Surrogate-model predictions

Q: What does estimated HSE06 give for a N-on-O substitution complexed with a Nb-on-Ga substitution in β-Ga$_{2}$O$_{3}$ in C2/m?
A: The binding energy of the complex (positive = bound) for (N$_{O}$–Nb$_{Ga}$) (q = 0) from N$_{O}$ (q = -1) + Nb$_{Ga}$ (q = +1) is 0.65 eV.

Task: estimate the ML-predicted HSE06 result for a C-on-Hf substitution complexed with a Re-on-Hf substitution in monoclinic HfO$_{2}$.
Answer: binding energy of the complex (positive = bound) for neutral pair from neutral constituents 0.65 eV

Q: What does estimated HSE06 give for a Zr-on-Al substitution complexed with Cl at an interstitial site in α-Al$_{2}$O$_{3}$?
A: The binding energy of the complex (positive = bound) for (Zr$_{Al}$–Cl$_{i}$) (q = +1) from Zr$_{Al}$ (q = +1) + Cl$_{i}$ (q = 0) is 0.66 eV.

Task: estimate the estimated HSE06 result for In on Ge's site next to Se on O's site in alpha-quartz GeO2 in P3121.
Answer: binding energy of the complex (positive = bound) for (In$_{Ge}$–Se$_{O}$) (q = -1) from In$_{Ge}$ (q = -1) + Se$_{O}$ (q = 0) 0.22 eV

Task: estimate the ML-estimated HSE06 result for B on Zr's site next to interstitial Zr in monoclinic ZrO2 in P21/c.
Answer: binding energy of the complex (positive = bound) for E$_{F}$ at the CBM 2.28 eV

Q: What does ML-HSE06 give for a Ga-on-N substitution complexed with a P-on-Si substitution in beta-Si$_{3}$N$_{4}$?
A: The binding energy of the complex (positive = bound) for E$_{F}$ at midgap is 1.3 eV.

Task: estimate the ML-HSE06 result for a Ga-on-As antisite defect complexed with a Sc-on-Ga substitution in ZB GaAs.
Answer: binding energy of the complex (positive = bound) for (Ga$_{As}$–Sc$_{Ga}$) (q = -1) from Ga$_{As}$ (q = -1) + Sc$_{Ga}$ (q = 0) 0.18 eV

Q: What does ML-estimated HSE06 give for an Ag-on-Hf substitution complexed with a Ti-on-Hf substitution in ordered Hf$_{0.5}$Zr$_{0.5}$O$_{2}$ in Pc (an ordered alloy)?
A: The binding energy of the complex (positive = bound) for neutral pair from neutral constituents is 0.37 eV.

Q: What does ML-HSE06 give for Ga on F's site next to Ti on Ca's site in CaF2 in Fm-3m?
A: The binding energy of the complex (positive = bound) for (Ga$_{F}$–Ti$_{Ca}$) (q = +4) from Ga$_{F}$ (q = +2) + Ti$_{Ca}$ (q = +2) is 0.13 eV.

Q: What does surrogate HSE06 give for C on O's site next to P on O's site in alpha-quartz SiO2 in P3221?
A: The binding energy of the complex (positive = bound) for (C$_{O}$–P$_{O}$) (q = -1) from C$_{O}$ (q = 0) + P$_{O}$ (q = -1) is 2.2 eV.

Task: estimate the ML-predicted HSE06 result for a Mg-on-Si substitution complexed with a Si-on-C antisite defect in 4H-SiC.
Answer: binding energy of the complex (positive = bound) for E$_{F}$ at midgap 0.3 eV

Task: estimate the ML-HSE06 result for a Si-on-Zn substitution complexed with Co at an interstitial site in ZnGaInO$_{4}$ in P2/m (an ordered alloy).
Answer: binding energy of the complex (positive = bound) for (Si$_{Zn}$–Co$_{i}$) (q = +3) from Si$_{Zn}$ (q = +2) + Co$_{i}$ (q = +1) -0.72 eV

Q: What does estimated HSE06 give for Ag on a lattice site complexed with Bi on a lattice site in Ge-I?
A: The binding energy of the complex (positive = bound) for (Ag$_{Ge}$–Bi$_{Ge}$) (q = -1) from Ag$_{Ge}$ (q = -2) + Bi$_{Ge}$ (q = +1) is 0.84 eV.

Task: estimate the ML-HSE06 result for a Ti-on-Mg substitution complexed with Co at an interstitial site in rock-salt MgO.
Answer: binding energy of the complex (positive = bound) for (Ti$_{Mg}$–Co$_{i}$) (q = +3) from Ti$_{Mg}$ (q = +2) + Co$_{i}$ (q = +1) -0.7 eV

Q: What does ML-predicted HSE06 give for F at an interstitial site complexed with a N self-interstitial in wurtzite GaN in P6$_{3}$mc?
A: The binding energy of the complex (positive = bound) for (F$_{i}$–N$_{i}$) (q = 0) from F$_{i}$ (q = -1) + N$_{i}$ (q = +1) is 1.08 eV.

Task: estimate the ML-estimated HSE06 result for Te on Si's site next to interstitial Cu in diamond cubic Si in Fd-3m.
Answer: binding energy of the complex (positive = bound) for (Te$_{Si}$–Cu$_{i}$) (q = 0) from Te$_{Si}$ (q = 0) + Cu$_{i}$ (q = 0) 0.61 eV

Task: estimate the ML-predicted HSE06 result for a Sn-on-La substitution complexed with a missing La atom in hexagonal La$_{2}$O$_{3}$.
Answer: binding energy of the complex (positive = bound) for (Sn$_{La}$–v$_{La}$) (q = +1) from Sn$_{La}$ (q = +1) + v$_{La}$ (q = 0) 0.53 eV

Task: estimate the ML-estimated HSE06 result for a vacancy of As next to interstitial Co in cubic BAs in F-43m.
Answer: binding energy of the complex (positive = bound) for E$_{F}$ at midgap 2.1 eV

Task: estimate the surrogate HSE06 result for a B self-interstitial complexed with F at an interstitial site in h-BN.
Answer: binding energy of the complex (positive = bound) for neutral pair from neutral constituents 5.5 eV

Q: What does ML-estimated HSE06 give for an In-on-Zn substitution complexed with Na at an interstitial site in wurtzite ZnO?
A: The binding energy of the complex (positive = bound) for (In$_{Zn}$–Na$_{i}$) (q = +2) from In$_{Zn}$ (q = +1) + Na$_{i}$ (q = +1) is -0.48 eV.

Task: estimate the ML-estimated HSE06 result for a Si-on-Sn substitution complexed with K at an interstitial site in rutile SnO$_{2}$.
Answer: binding energy of the complex (positive = bound) for (Si$_{Sn}$–K$_{i}$) (q = +1) from Si$_{Sn}$ (q = 0) + K$_{i}$ (q = +1) 0.38 eV

Task: estimate the ML-predicted HSE06 result for a Re-on-Al substitution complexed with a Sc-on-Al substitution in wurtzite AlN in P6$_{3}$mc.
Answer: binding energy of the complex (positive = bound) for neutral pair from neutral constituents 0.27 eV

Task: estimate the estimated HSE06 result for a vacancy of Hf next to interstitial Ni in HfSiO4 in I41/amd.
Answer: binding energy of the complex (positive = bound) for (v$_{Hf}$–Ni$_{i}$) (q = -3) from v$_{Hf}$ (q = -4) + Ni$_{i}$ (q = +1) 3.88 eV

Q: What does surrogate HSE06 give for Ge on In's site next to Mn on In's site in bixbyite In2O3 in Ia-3?
A: The binding energy of the complex (positive = bound) for neutral pair from neutral constituents is 0.01 eV.

Q: What does ML-predicted HSE06 give for an Ag-on-In substitution complexed with a Cl-on-As substitution in CuAu-I ordered In$_{0.5}$Ga$_{0.5}$As in P-4m2 (an ordered alloy)?
A: The binding energy of the complex (positive = bound) for neutral pair from neutral constituents is 2.32 eV.

Q: What does ML-HSE06 give for a C-on-Cd substitution complexed with F at an interstitial site in zinc-blende CdTe?
A: The binding energy of the complex (positive = bound) for neutral pair from neutral constituents is 1.13 eV.

Task: estimate the ML-estimated HSE06 result for a W-on-Mo substitution complexed with an Y-on-Mo substitution in 2H-MoS$_{2}$.
Answer: binding energy of the complex (positive = bound) for E$_{F}$ at the CBM -0.03 eV

Task: estimate the surrogate HSE06 result for a Be-on-La substitution complexed with a La-on-O antisite defect in rhombohedral perovskite AlLaO$_{3}$.
Answer: binding energy of the complex (positive = bound) for E$_{F}$ at the VBM 1.89 eV

Task: estimate the ML-predicted HSE06 result for an As-on-Ge substitution complexed with an O-on-Si substitution in zinc-blende Si$_{0.5}$Ge$_{0.5}$ (an ordered alloy).
Answer: binding energy of the complex (positive = bound) for (As$_{Ge}$–O$_{Si}$) (q = -1) from As$_{Ge}$ (q = +1) + O$_{Si}$ (q = -2) 1.6 eV

Q: What does ML-predicted HSE06 give for a C-on-O substitution complexed with a missing O atom in tetragonal TiSrO$_{3}$?
A: The binding energy of the complex (positive = bound) for (C$_{O}$–v$_{O}$) (q = +8) from C$_{O}$ (q = +6) + v$_{O}$ (q = +2) is -0.16 eV.